Neural-network predictions for materials that may not exist (not simulated directly).

| Compound | Symmetry | Case | Functional | Remark | Result |
|---|---|---|---|---|---|
| Sc₅Sn | No. 63 | - | ML-r2SCAN | - | estimated E_gap 0.00 eV |
| monolayer MoTe₂/Mo(111) interface | - | - | ML-r2SCAN+rVV10 | - | work of separation without relaxation 1.66 J/m^2 |
| Rb₃CoAgS₃ | No. 1 | - | ML-r2SCAN+rVV10 | - | r2SCAN-BTE orientationally averaged lattice thermal conductivity at 300 K in the isotopically pure limit 0.64 W/mK |
| NbGa₂Al | No. 139 | - | ML-r2SCAN | - | shear modulus 103 GPa |
| Ti₁₁W₅S₁₅ | No. 99 | - | ML-r2SCAN | - | shear modulus 66 GPa |
| AlAs0.6875P0.3125/In0.625Ga0.375As on In0.49Ga0.51As(110) | - | - | ML-HSE06 + spin-orbit coupling | this method failed a lab check | band offset VBM(AlAs₀.₆₈₇₅P₀.₃₁₂₅) − VBM(In₀.₆₂₅Ga₀.₃₇₅As) -0.55 eV |
| Hf on InGaAs2(001) | - | - | ML-r2SCAN | - | interface energy per unit area -0.75 J/m^2 |
| ZnAuDyS₄ | No. 15 | - | ML-r2SCAN and PBEsol+U | - | high-frequency dielectric constant 9.1 |
| MgNi(TeO₃)₂ | No. 4 | - | ML-r2SCAN+U | - | electron effective mass m* 2.8 m_e |
| TaSbO₄ | No. 52 | - | ML-r2SCAN | - | electron effective mass m* 1.50 m_e |
| Zn₃Ta/Al₂O₃ stack | - | - | ML-r2SCAN | a learned potential made the glass | ideal work of separation with unrelaxed surfaces 0.92 J/m^2 |
| Ti₇SiC₈(100) | No. 225 | - | ML-RPBE | - | RPBE-calculated oxygen adsorption energy ΔE_O* -0.05 eV |
| GaAs₀.₈₁₂₅P₀.₁₈₇₅/Hg₀.₁₈₇₅Zn₀.₃₇₅Mg₀.₄₃₇₅S heterostructure, coherently strained to (110)-oriented GaAs | - | - | ML-HSE06 + spin-orbit coupling | this method failed a lab check | band offset CBM(Hg₀.₁₈₇₅Zn₀.₃₇₅Mg₀.₄₃₇₅S) − CBM(GaAs₀.₈₁₂₅P₀.₁₈₇₅) -0.24 eV |
| amorphous silicon magnesium oxynitride (Si₀.₈₈Mg₀.₁₂O₁.₃₆₇N₀.₃₄₂) | - | - | ML-r2SCAN+rVV10 | a learned potential made the glass | density 2.52 g/cm³ |
| Na3LaN2 | Pmc21 | (110) surface | ML-r2SCAN | - | IP 1.94 eV |
| TiNi₄As₂ | No. 136 | - | ML-r2SCAN | - | bulk modulus K 186 GPa |
| Y₃Mo/Al₂O₃ stack | - | - | ML-r2SCAN | a learned potential made the glass | ideal work of separation with unrelaxed surfaces 3.57 J/m^2 |
| ZrB₂Si | No. 47 | - | ML-r2SCAN | - | intraband plasma frequency 5.22 eV |
| amorphous Si55B23Zr22 oxide | - | - | ML-r2SCAN+rVV10 | a learned potential made the glass | tensile modulus 59 GPa |
| RbSnBi | No. 20 | - | ML-r2SCAN | - | electronic contribution to the dielectric constant from r2SCAN 13.1 |
| Cmcm SrSn(010) on Fm-3m HfO2(110) | - | - | ML-r2SCAN+rVV10 with HSE06 band edges | this method failed a lab check | E_c − E_F at the interface 0.95 eV |
| TaIrPd₄Au₄ | No. 65 | - | ML-r2SCAN | - | shear modulus 51 GPa |
| MoIr₃ on top of In₂AsP(110) | - | - | ML-r2SCAN | - | interface energy per unit area 1.16 J/m^2 |
| ZnGeSb2 | Pna21 | interstitial Sb | ML-r2SCAN with HSE06 band edges | further charges may be stable | (0/-1) CTL above the VBM 0.32 eV |
| Rb₂Ge₂O₃ | No. 29 | - | ML-HSE06 | - | high-frequency dielectric constant 3.19 |
| Er2Ti4O11 | C2/c | interstitial H | ML-r2SCAN with HSE06 band edges | further charges may be stable; 4f levels left out | (+1/0) CTL above the VBM 4.03 eV |
| C6H5BrN2O | P21/c | - | ML-r2SCAN+rVV10 | - | hole eff. mass 5.7 m_e |
| AlAsO3 | P-31m | - | ML-r2SCAN+U | without LO-TO splitting | highest Γ-point phonon frequency 831 cm⁻¹ |
| Gd2OSe2 | P21/c | at 300 K | ML-r2SCAN | - | κ_L (isotopically pure) 2.66 W/mK |
| Mo(BrO3)(OH) | P321 | - | ML-r2SCAN+rVV10 | - | estimated E_gap 2.05 eV |
| tristrontium silicate | No. 130 | - | ML-r2SCAN0 | without LO-TO splitting | highest Γ-point phonon frequency 1000 cm⁻¹ |
| MnRu3 | P-6m2 | (0001) surface | ML-r2SCAN | - | energy of adsorption of H₂O (r²SCAN meta-GGA) -0.54 eV |